Surrogate-model predictions

| compound | functional | W_sep [J/m²] |
|---|---|---|
| orthorhombic Ta₅B₆(010)/rhombohedral As(0001) interface | estimated r2SCAN+rVV10 | 1.39 |
| Pm-3m TiIr3(110) on Pm-3m VRh3(100) | estimated r2SCAN+rVV10 | 5.54 |
| cubic YMg(100)/hexagonal Nb₅N₆(0001) interface | estimated r2SCAN+rVV10 | 2.85 |
| CsCl-type PrHg(111)/cubic YIr₂(111) interface | estimated r2SCAN+rVV10 | 3.93 |